Estimates for ideal, clean interfaces

[surrogate r²SCAN+rVV10] film of V2GaC(0001) on TaN(10-11) [P-62m]: work of separation per unit area = 4.36 J/m^2
[surrogate r²SCAN+rVV10] film of InGaSb2(001) [zincblende (100)] on Ba3P4(100): work of separation per unit area = 0.84 J/m^2
[surrogate r²SCAN+rVV10] film of Cu15Si4(100) on Sr4As2O(001) (remark: this method failed a lab check: work of separation): work of separation per unit area = 1.36 J/m^2
[surrogate r²SCAN+rVV10] Fm-3m TaC(100) on I-4 ZnIn2Te4(001) (remark: this method failed a lab check: work of separation): work of separation per unit area = 1.1 J/m^2
[surrogate r²SCAN+rVV10] film of Ho(10-10) on ScCl3(0001) (remark: this method failed a lab check: work of separation): work of separation per unit area = 0.6 J/m^2
[surrogate r²SCAN+rVV10] film of HfW2(111) on Ir(110): work of separation per unit area = 6.22 J/m^2
[surrogate r²SCAN+rVV10] P-421c Pd4Se(110) on Fm-3m Au(111): work of separation per unit area = 2.65 J/m^2
[surrogate r²SCAN+rVV10] film of Au(111) on MgGeO3(110) (remark: this method failed a lab check: work of separation): work of separation per unit area = 0.65 J/m^2
[surrogate r²SCAN+rVV10] film of ScSb(100) on SrNbO3(010): work of separation per unit area = 1.69 J/m^2
[surrogate r²SCAN+rVV10] Ru(0001)/rutile-structured IrO2(101) (remark: this method has passed no lab check, and failed one on pairs that react): interface separation energy = 3.54 J/m^2
[surrogate r²SCAN+rVV10] Y(0001)/HfO2(001) (baddeleyite type) (remark: this method failed a lab check: a work of adhesion's change between two substrates): interface separation energy = 2.34 J/m^2
[surrogate r²SCAN+rVV10] W(110)/matlockite-structured LaOCl(001) (remark: this method failed a lab check: a work of adhesion's change between two substrates): interface separation energy = 0.65 J/m^2
[surrogate r²SCAN+rVV10] C2/c Cu6Sn5(001) on Fm-3m Ag(100): work of separation per unit area = 1.89 J/m^2
[surrogate r²SCAN+rVV10] film of CuAlS2(101) on PtS(110): work of separation per unit area = 1.24 J/m^2
[surrogate r²SCAN+rVV10] film of Be2C(111) on cubic C(111): work of separation per unit area = 3.28 J/m^2
[surrogate r²SCAN+rVV10] film of CaF2(111) on Bi2Te3(0001): work of separation per unit area = 0.2 J/m^2